Estimated by a model fitted to DFT

We ran ML-predicted r²SCAN+rVV10 on CuS₂(110) covered by Al(100) and found that its separation work is 2.57 J m⁻². We ran ML-predicted r²SCAN+rVV10 on RbBr(100) covered by Fe(110) (remark: this method failed a lab check: work of separation) and found that its separation work is 0.27 J m⁻². When Pm-3m AuZn(100) on Fm-3m Co2FeAl(110) is calculated with ML-predicted r²SCAN+rVV10, the separation work is 3.07 J m⁻². We ran ML-predicted r²SCAN+rVV10 on Ni(110) covered by Pt₂Si(101) and found that its separation work is 3.99 J m⁻². We ran ML-predicted r²SCAN+rVV10 on Pd₃Sn(111) covered by PrCd(111) and found that its separation work is 2.77 J m⁻². When NbSe₃(001) covered by SrSn(010) is calculated with ML-predicted r²SCAN+rVV10, the separation work is 1.13 J m⁻². When P63/mmc AuSn(10-10) on C2/m NbSb2(001) is calculated with ML-predicted r²SCAN+rVV10, the separation work is 1.9 J m⁻². We ran ML-predicted r²SCAN+rVV10 on C-type Pr₂O₃(100) covered by Mo(110) (remark: this method failed a lab check: work of separation) and found that its separation work is 1.63 J m⁻². We ran ML-predicted r²SCAN+rVV10 on InP(110) covered by NbGe₂(10-10) (remark: this method failed a lab check: work of separation) and found that its separation work is 1.56 J m⁻². We ran ML-predicted r²SCAN+rVV10 on Ti₅Si₃(0001) covered by Er(0001) and found that its separation work is 2.98 J m⁻². We ran ML-predicted r²SCAN+rVV10 on ZrN(100) covered by V₃B₂(201) and found that its separation work is 2.99 J m⁻². When P-6m2 ZrTe(11-20) on Fd-3m Si(100) is calculated with ML-predicted r²SCAN+rVV10 (remark: this method failed a lab check: work of separation), the separation work is 2.12 J m⁻². We ran ML-predicted r²SCAN+rVV10 on Imma MgB7(001) on P63mc AlN(10-10) and found that its separation work is 2.58 J m⁻². We ran ML-predicted r²SCAN+rVV10 on hexagonal La(0001) covered by Zr₃O(0001) and found that its separation work is 2.49 J m⁻². We ran ML-predicted r²SCAN+rVV10 on Bi₂In₄S₉(001) covered by Ge(110) and found that its separation work is 1.19 J m⁻². We ran ML-predicted r²SCAN+rVV10 on Si(100) covered by Ir₃Ge₇(100) (remark: this method failed a lab check: work of separation) and found that its separation work is 2.5 J m⁻². When CuInSe₂(110) covered by PbBi₂S₄(001) is calculated with ML-predicted r²SCAN+rVV10, the separation work is 0.45 J m⁻². We ran ML-predicted r²SCAN+rVV10 on NiB(110) covered by AlTi₄N₃(0001) and found that its separation work is 4.94 J m⁻². We ran ML-predicted r²SCAN+rVV10 on Cu(100) covered by PtSb(10-10) and found that its separation work is 1.97 J m⁻². We ran ML-predicted r²SCAN+rVV10 on La(111) on Nb-ended NbB2(0001) (aluminium diboride structure) (remark: this method has passed no lab check, and failed one on pairs that react) and found that its ideal work of separation (W_sep) is 3.07 J m⁻². When Ti(10-10) covered by HfB₂(10-11) is calculated with ML-predicted r²SCAN+rVV10, the separation work is 4.52 J m⁻². We ran ML-predicted r²SCAN+rVV10 on YOF(0001) covered by Ir(111) (remark: this method failed a lab check: work of separation) and found that its separation work is 0.5 J m⁻². We ran ML-predicted r²SCAN+rVV10 on P6/mmm NbB2(10-11) on Fm-3m SnF3(110) (remark: this method failed a lab check: work of separation) and found that its separation work is 1.2 J m⁻². When Al(111) on B-ended ScB2(0001) (aluminium diboride structure) is calculated with ML-predicted r²SCAN+rVV10 (remark: this method has passed no lab check, and failed one on pairs that react), the ideal work of separation (W_sep) is 3.65 J m⁻². When Si(100) covered by ZrNi₃(0001) is calculated with ML-predicted r²SCAN+rVV10 (remark: this method failed a lab check: work of separation), the separation work is 3.44 J m⁻². We ran ML-predicted r²SCAN+rVV10 on Li₂Te(110) covered by LaPb₃(100) (remark: this method failed a lab check: work of separation) and found that its separation work is 0.55 J m⁻². When Ba₂ZrO₄(001) covered by LaZn(100) is calculated with ML-predicted r²SCAN+rVV10 (remark: this method failed a lab check: work of separation), the separation work is 1.24 J m⁻². We ran ML-predicted r²SCAN+rVV10 on trigonal SiO₂(10-10) covered by Pd₂B(010) (remark: this method failed a lab check: work of separation) and found that its separation work is 2.13 J m⁻². We ran ML-predicted r²SCAN+rVV10 on KO(010) covered by ScB₂(10-11) (remark: this method failed a lab check: work of separation) and found that its separation work is 2.6 J m⁻². When Ru₂B₃(10-11) covered by Ru(10-10) is calculated with ML-predicted r²SCAN+rVV10, the separation work is 5.14 J m⁻². When AgAlS₂(101) covered by NbP(101) is calculated with ML-predicted r²SCAN+rVV10 (remark: this method failed a lab check: work of separation), the separation work is 1.81 J m⁻². When CaAgAs(10-10) covered by cubic CdSe(111)A is calculated with ML-predicted r²SCAN+rVV10, the separation work is 1.15 J m⁻².